Values estimated by a neural network (not first-principles results):

Formula  Symmetry  System  Theory  Remark  Result
BaCu₂O₂(001) [I4₁/amd] covered by MoS₂(0001) [P6₃/mmc]  -  -  ML-r2SCAN+rVV10 with HSE06 band edges  -  valence offset (film less substrate) -0.27 eV
SrAu2O4  I41/a  Br on O's site  ML-HSE06  further charges may be stable  transition level above valence band (+1/0) 2.50 eV
Ta14W  P42/mnm  -  ML-r2SCAN  -  shear modulus 65 GPa
In0.4375Al0.5625Sb/In0.3125Al0.6875As on In0.25Ga0.75As(001)  -  -  ML-HSE06 + spin-orbit coupling  this method failed a lab check  hole barrier from the first layer into the second 1.28 eV
Pb₀.₄₇Zr₀.₂₆Ba₀.₂₇O₁.₂₆ glass  -  -  ML-r2SCAN+rVV10  a learned potential made the glass  formation energy -2.47 eV/atom
V2O5  C2/m  temperature: 300  ML-r2SCAN  -  mean lattice thermal conductivity with one isotope of each element at 300 K by the Boltzmann equation in r2SCAN 6.5 W/(m K)
amorphous As53Sn19Te28  -  -  ML-r2SCAN  a learned potential made the glass  static dielectric constant 31.5
La(111)–BN(0001) (layered boron nitride type) interface  -  -  ML-r2SCAN+rVV10 with HSE06 band edges  -  electron barrier 1.67 eV
largely disordered Sc₃W on an a-ZrO₂ substrate, with 7 interfacial O atoms per nm²  -  -  ML-r2SCAN  a learned potential made the glass  unrelaxed work of separation 4.14 J/m²
CaLu₂O₄(100)  No. 19  -  ML-PBEsol  -  ionization potential 4.24 eV
W₀.₆₄B₀.₃₂Y₀.₀₄O₂.₄₆ glass  -  -  ML-r2SCAN with HSE06's shift  a learned potential made the glass; this method failed a lab check  predicted Tauc gap 4.16 eV
BaAl₂Te₄  No. 125  -  ML-r2SCAN and r2SCAN+rVV10  -  static permittivity 9.3
La₀.₄₁Zr₀.₄Ti₀.₁₉O₁.₇₉ glass  -  -  ML-r2SCAN  a learned potential made the glass  static dielectric constant 24.2
Zn3Mo2O9  P21/m  interstitial H  ML-HSE06  further charges may be stable  transition level above valence band (+1/0) 3.33 eV
amorphous Al$_{25}$Cr$_9$Si$_{49}$N$_{17}$ (2.808 g/cm3)  -  -  ML-r2SCAN+rVV10  a learned potential made the glass  formation energy -0.22 eV/atom
CuC₂N₃H₂(001)  No. 2  -  ML-r2SCAN  -  ionization potential 4.90 eV